{"compound": "bilayer Sb2Se2S", "method": "ML-r2SCAN+rVV10", "remark": "this method failed a lab check", "separation work [J/m^2]": 0.297}
{"compound": "bilayer CuI2", "method": "ML-r2SCAN+rVV10", "remark": "this method failed a lab check", "separation work [J/m^2]": 0.241}
{"compound": "bilayer InSiTe3", "method": "ML-r2SCAN+rVV10", "remark": "this method failed a lab check", "separation work [J/m^2]": 0.260}
{"compound": "bilayer AlHgTe", "method": "ML-r2SCAN+rVV10", "remark": "this method failed a lab check", "separation work [J/m^2]": 0.273}
{"compound": "bilayer SbAsO4", "method": "ML-r2SCAN+rVV10", "remark": "this method failed a lab check", "separation work [J/m^2]": 0.436}
{"compound": "bilayer Nb2NiSe6", "method": "ML-r2SCAN+rVV10", "remark": "this method failed a lab check", "separation work [J/m^2]": 0.347}
{"compound": "bilayer Nb3Br8", "method": "ML-r2SCAN+rVV10", "remark": "this method failed a lab check", "separation work [J/m^2]": 0.235}
{"compound": "bilayer CsCa5I11", "method": "ML-r2SCAN+rVV10", "remark": "this method failed a lab check", "separation work [J/m^2]": 0.202}